These calculated values have been blurred a little, so none is exact.

Evaluating the segregation energy from bulk In0.5Al0.5As for interstitial Cu at the In0.5Al0.5As/InP(001) interface (1.43×10¹⁴/cm²) with approximate DFT-HSE06 gives 0.02 eV.
The association energy for p-type limit, EF = Ev (positive means attraction) obtained with approximate DFT-HSE06 for a vacancy–tin defect pair (V_P–Sn_In) in cubic InP (F-43m) is about -0.1 eV.
The short answer is that the approximate DFT-r2SCAN transfer energy from bulk Si to bulk Si0.75Ge0.25 for substitutional In on Ge or Si sites at the Si0.75Ge0.25/Si(001) interface (1.69×10¹⁴/cm²) (remark: the alloy is an ordered stand-in) is about -0.24 eV.
For the association energy for neutral defects (positive means attraction) for Mg on Zn's site next to interstitial H in InGaZnO4 (P2/m, an ordered alloy), the approximate DFT-HSE06 value is 0.14 eV.
At the approximate DFT-HSE06 level, the association energy for neutral defects (positive means attraction) for Zn on Si's site next to interstitial Li in diamond cubic Si (Fd-3m) is 1.60 eV.
We consider a substitutional carbon impurity at the amorphous-Ti0.33Si0.67-on-Si contact (sample 3, atomic plane 1, Si site 3, first shell of 1 Ti and 4 Si), for which the approximate r²SCAN (VASP, relaxed) segregation energy with respect to a bulk site is about 0.13 eV.
The approximate DFT-r2SCAN value of the migration energy barrier along the [0 0 1] direction for interstitial phosphorus diffusion in SnO2 (tin oxide) (P42/mnm, rutile, triply positive) (remark: At the lowest form or the saddle a carrier is only weakly bound, and spreads over much of the supercell) is 2.37 eV.
For Pnma Sb2S3(101) on R-3m RbErS2(10-11) (remark: 4f levels left out), the approximate r²SCAN+rVV10 with HSE06 band edges conduction band offset of the film with respect to the substrate is about -1.62 eV.
For the association energy for neutral defects (positive means attraction) of a magnesium–cadmium defect pair (Mg_Ga–Cd_Ga) in wurtzite GaN (P63mc), approximate DFT-HSE06 yields 0.49 eV.
The approximate DFT-HSE06 result for the association energy for neutral defects (positive means attraction) of a magnesium–germanium defect pair (Mg_Si–Ge_Si) in α-quartz SiO2 (P3221) (remark: the host may rearrange around Mg_Si(0)) is 0.20 eV.
Result for diffusion of the F_O-V_O complex in ZnO (zinc oxide) (P63mc, wurtzite, singly positive), approximate DFT-HSE06 level, energy at the top of the highest solute-atom jump: 2.98 eV.
Modelling a vacancy–fluorine defect pair (V_Si–F_O) in quartz (SiO2) (P3221) (remark: v_Si(-3) may not be converged) with approximate DFT-HSE06, one finds that the association energy for (F_O–V_Si) (q = -2) formed from F_O (q = +1) + V_Si (q = -3) (positive means attraction) is 5.6 eV.
According to approximate r²SCAN+rVV10 with HSE06 band edges, the conduction band offset of the top layer with respect to the bottom layer for a vertical ZrNI/BiBrTe heterostructure of monolayers equals about 0.53 eV.
The short answer is that the approximate r²SCAN+rVV10 with HSE06 band edges valence band offset of the bottom layer with respect to the top layer for a vertical HfSSe/W0.25Mo0.75Se2 heterostructure of monolayers (remark: this method failed a lab check: barrier for holes) is 0.47 eV.
Modelling substitutional Tl on Ge or Si sites at the Ge/Si0.25Ge0.75(001) interface (0.79×10¹⁴/cm²) (remark: the alloy is an ordered stand-in) with approximate DFT-r2SCAN, one finds that the ΔE_seg (bulk Ge → interface) is 0.0 eV.
The approximate r²SCAN+rVV10 with HSE06 band edges result for the valence band offset of the bottom layer with respect to the top layer of a vertical MoO3/HfNBr heterostructure of monolayers (remark: unreliable, as it has next to no gap; this method failed a lab check: barrier for holes) is 1.77 eV.
Based on approximate r²SCAN+rVV10 with HSE06 band edges, the valence band offset of the film with respect to the substrate for a film of MgS(100) [Fm-3m] on HfO2(111) [Fm-3m] is estimated at 1.77 eV.
